compound; symmetry; method; longitudinal sound speed [km/s]
O2IrN2; I4/mmm; ML-r²SCAN; 4.06
Ti2W3B6; I41md; ML-r²SCAN; 7.65
Y2Os2O5Se2; I4/mmm; ML-r²SCAN; 5.14
Ca2Pd4Ge3Sb; P-4m2; ML-r²SCAN; 4.20
ZnGeTeO6; P-31c; ML-r²SCAN; 6.23
Cu3Sc14S24; Cm; ML-r²SCAN; 5.92
SnMo2O8; P2/c; ML-r²SCAN; 5.59
MoNi4Ru; C2/m; ML-r²SCAN; 6.25